Rough figures, taken from calculations and perturbed at random.

Our approximate HSE06 estimate of the binding energy (positive if they attract) (between neutral defects) for a P substitutional on C next to a B substitutional on Si (PC–BSi) in 4H-SiC (P63mc) (remark: B_Si–P_C(0) can rearrange into a lower defect) is about 4.3 eV.
For the binding energy (positive if they attract) (C_Si(0) + K_i(0) → C_Si–K_i(0)) of C on Si's site next to interstitial K in alpha-quartz SiO2 (P3221), approximate r²SCAN yields about 2.29 eV.
In this work, the conduction offset (film less substrate) for AgCuS(110)/CuInS2(110) at the approximate r²SCAN+rVV10 with HSE06 band edges level is -0.12 eV.
We consider As for Si in the film (site 7, with 4 Ti, 2 Ge and 2 Si as neighbours) at a contact of amorphous Ti0.33(Si,Ge)0.67 on Si0.5Ge0.5, sample 4, for which the approximate HSE06 + SOC shift of the electron barrier is about -0.01 eV.
The entry for F on O's site in monoclinic HfO2 (P21/c) records the approximate HSE06 transition level above valence band (0/-1) as about 5.61 eV.
We report the approximate HSE06 segregation energy (from the interior of Al0.5Ga0.5As) for Al0.5Ga0.5As on GaAs(001) with F incorporated interstitially at the interface (1.56×10¹⁴ per cm²) as about 0.0 eV.
Our approximate r²SCAN estimate of the segregation energy (from the interior of Si) for an interfacial S_Ge or S_Si defect in the Ge/Si(001) heterostructure (0.84×10¹⁴ per cm²) is about 0.03 eV.
Checked the approximate HSE06 binding energy (positive if they attract) (between neutral defects) for a S substitutional on C next to an As substitutional on Si (SC–AsSi) in 4H-SiC and got 0.54 eV.
The segregation energy at the deepest site for W in Au at 650 K, according to approximate r²SCAN, is about -0.3 eV.
For interstitial sodium at the interface of germanium grown on (110)-oriented silicon (1.59×10¹⁴ per cm²), the partition energy (inside Ge less inside Si) expected from approximate HSE06 is -0.47 eV.
This section concerns Zn migration by the vacancy mechanism in W (Im-3m, bcc, on W's site, paired with a vacancy of W), whose vacancy formation energy in approximate r²SCAN is about 4.03 eV.
As for Zr_i migration in HfSiO4 (I41/amd, zircon-type, 4+ charge state), the migration barrier (along [0 0 1]) with approximate r²SCAN comes out at about 2.06 eV.
The approximate HSE06 transition level below conduction band (-1/-2) for an Y substitutional on Hf next to a Ta substitutional on Hf (YHf–TaHf) in monoclinic HfO2 (P21/c) is 0.0 eV.
Using approximate r²SCAN, we find that the valence band offset (Si0.5Ge0.5 less Si) for the interface of Si0.5Ge0.5 on Si(001) (remark: the alloy is an ordered stand-in) is about 0.2 eV.
